# Approximate values from a learned model for possibly hypothetical materials (not calculations)

ML-r2SCAN run on Sc6Mn2VCu6Si3 [C2/m] finished: resistivity times mean free path along best axis = 22.1 ×10⁻¹⁶ Ω m²
ML-r2SCAN run on PdCeCu2P2 [P-3m1] finished: resistivity times mean free path along best axis = 22.8 ×10⁻¹⁶ Ω m²
ML-r2SCAN run on ZrNi4 [Imma] finished: resistivity times mean free path along best axis = 19.5 ×10⁻¹⁶ Ω m²
ML-r2SCAN run on WAlSi [Fdd2] finished: resistivity times mean free path along best axis = 13.4 ×10⁻¹⁶ Ω m²
ML-r2SCAN run on Tm7Sc7Ag4S4 [P4/mmm] finished: resistivity times mean free path along best axis = 19.8 ×10⁻¹⁶ Ω m²
ML-r2SCAN run on hafnium nickel tin (HfNiSn) [Pnma] finished: resistivity times mean free path along best axis = 22.0 ×10⁻¹⁶ Ω m²
ML-r2SCAN+U run on K4FePtO6 [P2] finished: resistivity times mean free path along best axis = 77 ×10⁻¹⁶ Ω m²
ML-r2SCAN+rVV10 run on V2SbSe6 [C2/m] finished: resistivity times mean free path along best axis = 31.5 ×10⁻¹⁶ Ω m²
ML-r2SCAN run on Mg5Rh2In5 [C2/m] finished: resistivity times mean free path along best axis = 13.3 ×10⁻¹⁶ Ω m²
ML-r2SCAN run on Zr5PtSb4 [Immm] finished: resistivity times mean free path along best axis = 16.6 ×10⁻¹⁶ Ω m²
ML-r2SCAN run on Li5Pt8 [R-3m] finished: resistivity times mean free path along best axis = 11.0 ×10⁻¹⁶ Ω m²
ML-r2SCAN run on Cr2FeAl [Immm] finished: resistivity times mean free path along best axis = 17.2 ×10⁻¹⁶ Ω m²
ML-r2SCAN run on Ir2Ge3 [P-3m1] finished: resistivity times mean free path along best axis = 12.4 ×10⁻¹⁶ Ω m²
ML-r2SCAN run on SrY2 [C2/m] finished: resistivity times mean free path along best axis = 35.3 ×10⁻¹⁶ Ω m²
ML-r2SCAN run on MoCr3Pt12 [P4/mmm] finished: resistivity times mean free path along best axis = 8.9 ×10⁻¹⁶ Ω m²
ML-r2SCAN run on Sc2FeSn6Pt [P63/mcm] finished: resistivity times mean free path along best axis = 18.7 ×10⁻¹⁶ Ω m²